Learned estimates of DFT results for known or invented materials (not simulated directly):

ML-r²SCAN+rVV10 gives PtGe2(010) (Pnnm) grown on TiGe2(111) (Fddd) (remark: this method failed a lab check) an interface separation energy of 1.90 J m⁻².

ML-r²SCAN+rVV10 gives InGaAs2(112) (P-4m2) [zincblende (110)] grown on Cs2GeF6(100) (Fm-3m) (remark: this method failed a lab check) an interface separation energy of 0.18 J m⁻².

ML-r²SCAN+rVV10 predicts that HgIn(01-12) (R-3m) grown on Ni3C(01-12) (R-3c) (remark: this method failed a lab check) has an interface separation energy of 2.97 J m⁻².

ML-r²SCAN+rVV10 predicts that ScSb(100) (Fm-3m) grown on GeS(001) (Pnma) (remark: this method failed a lab check) has an interface separation energy of 0.48 J m⁻².

ML-r²SCAN+rVV10 predicts that In4Te3(010) (Pnnm) grown on RbLuS2(0001) (R-3m) (remark: this method failed a lab check) has an interface separation energy of 0.35 J m⁻².

ML-r²SCAN+rVV10 gives Fm-3m LaS(100) on Pmc21 ScAlN2(010) [wurtzite (10-10)] (remark: this method failed a lab check) an interface separation energy of 1.23 J m⁻².

ML-r²SCAN+rVV10 gives WN(0001) (P-6m2) grown on HfO2(11-1) (P21/c) (remark: this method failed a lab check) an interface separation energy of 2.44 J m⁻².

ML-r²SCAN+rVV10 gives RuTe2(110) (Pa-3) grown on TaSb2(20-1) (C2/m) (remark: this method failed a lab check) an interface separation energy of 1.40 J m⁻².

ML-r²SCAN+rVV10 gives WSe2(0001) (P63/mmc) grown on RuTe2(110) (Pa-3) (remark: this method failed a lab check) an interface separation energy of 0.29 J m⁻².

ML-r²SCAN+rVV10 gives P-4m2 AlInP2(100) [zincblende (110)] on Fd-3m ZnGa2O4(110) (remark: this method failed a lab check) an interface separation energy of 1.85 J m⁻².

ML-r²SCAN+rVV10 gives BaAg5(0001) (P6/mmm) grown on BaSnF6(01-12) (R-3) (remark: this method failed a lab check) an interface separation energy of 0.91 J m⁻².

ML-r²SCAN+rVV10 predicts that MgTe(11-20) (P63mc) grown on InS(010) (Pnnm), lattice match 2 (remark: this method failed a lab check) has an interface separation energy of 0.67 J m⁻².

ML-r²SCAN+rVV10 predicts that TbHg(100) (Pm-3m) grown on CrB(111) (Cmcm) (remark: this method failed a lab check) has an interface separation energy of 3.63 J m⁻².

ML-r²SCAN+rVV10 gives Fd-3m Bi2Ir2O7(110) on P42/mnm SnO2(101) (remark: this method failed a lab check) an interface separation energy of 1.54 J m⁻².

ML-r²SCAN+rVV10 predicts that I4/mmm TiAl3(001) on Pm-3m PbTiO3(110) (remark: this method failed a lab check) has an interface separation energy of 2.44 J m⁻².

ML-r²SCAN+rVV10 gives Pnma Nb2C(100) on Pm-3m RuAl(110) (remark: this method failed a lab check) an interface separation energy of 4.12 J m⁻².

ML-r²SCAN+rVV10 gives Hf3Te2(001) (I4/mmm) grown on GeTe(111) (Fm-3m), lattice match 2 (remark: this method failed a lab check) an interface separation energy of 0.34 J m⁻².

ML-r²SCAN+rVV10 gives Pm-3m ScAl3(110) on Fmmm Cs2P3(100) (remark: this method failed a lab check) an interface separation energy of 0.79 J m⁻².

ML-r²SCAN+rVV10 predicts that Si(110) (Fd-3m) grown on Li2CN2(100) (I4/mmm) (remark: this method failed a lab check) has an interface separation energy of 0.86 J m⁻².

ML-r²SCAN+rVV10 predicts that TiSi2(001) (Fddd) grown on Al2O3(100) (C2/m) (remark: this method failed a lab check) has an interface separation energy of 0.70 J m⁻².

ML-r²SCAN+rVV10 gives Na(100) (Im-3m) grown on TiC(100) (Fm-3m) (remark: this method failed a lab check) an interface separation energy of 0.91 J m⁻².

ML-r²SCAN+rVV10 gives Pm-3m LaMg(111) on Pnma BaCu2Se2(001) (remark: this method failed a lab check) an interface separation energy of 2.73 J m⁻².

ML-r²SCAN+rVV10 predicts that Na(110) (Im-3m) grown on WB2(0001) (P63/mmc) (remark: this method failed a lab check) has an interface separation energy of 1.72 J m⁻².

ML-r²SCAN+rVV10 predicts that Sb(01-15) (R-3m) grown on ZnO(10-10) (P63mc), lattice match 4 (remark: this method failed a lab check) has an interface separation energy of 0.62 J m⁻².